ML-r²SCAN+rVV10 predicts that TaFeYBa in P-1 has a shear modulus of 13.5 GPa.